Neural-network predictions for materials that may not exist (not calculations)

We ran ML-r2SCAN+rVV10 with HSE06 band edges on Fm-3m SrS(100) on P63/mmc MoSe2(0001), fit 2 and found that its valence offset (film less substrate) is -0.1 eV.

We ran ML-DFT (r2SCAN) on the (010) surface of MgCdTe2 (space group Pna21) and found that its surface energy is 0.3 J/m².

When non-crystalline SiO$_{2}$–BaO–B$_{2}$O$_{3}$ (44.8 mol% SiO$_{2}$, 40.2 mol% BaO, 14.9 mol% B$_{2}$O$_{3}$) is calculated with ML-DFT (r2SCAN) (remark: a learned potential made the glass), the static dielectric constant is 9.

When Pb$_{2}$LaAl$_{3}$S$_{8}$ (space group Pn-3m, no. 224) is calculated with ML-DFT (r2SCAN), the hole mass is 1.7 m_e.